The following values are all machine-learning estimates of the named functional's results, rather than calculations or measurements. Some random noise has been added.

Within the ML-HSE06 hybrid DFT approximation, the association energy (neutral pair from neutral constituents, isolated defects minus complex) for a nearest-neighbor Na$_{\mathrm{W}}$–Li$_{\mathrm{i}}$ pair in 2H-WSe$_{2}$ takes the value 1.8 eV.
Going by ML-HSE06 hybrid DFT, the binding energy of the complex for neutral pair from neutral constituents (energy cost of separating the pair) for the (Coᵢ + Cu_Sr) complex in tetragonal SrTiO₃ (I4/mcm, No. 140) should be 4.06 eV.
The ML-r2SCAN meta-GGA result for the work of adhesion (energy per area to part the interface into relaxed surfaces, leaving the impurity where the energy is lower) of platinum(111)/dinickel boride (101) with 0.57 ML of boron between film and substrate (remark: not checked against measurements) is about 3.5 J/m2.
This section concerns the In-Au pair (In_Si–Au_Si) in zinc-blende SiGe (ordered alloy), whose binding energy E_b (energy cost of separating the pair) for neutral defects in ML-HSE06 hybrid DFT is 0.4 eV.
In this work, the complex binding energy (neutral pair from neutral constituents, isolated defects minus complex) for W on Si's site next to interstitial Mn in diamond cubic Si (Fd-3m) at the ML-HSE06 hybrid DFT level is about 2.44 eV.
Property: complex binding energy for neutral pair from neutral constituents (positive if bound); system: the (Fe_Si + Mo_i) complex in Si-I; ML-HSE06 hybrid DFT value: 2.3 eV.
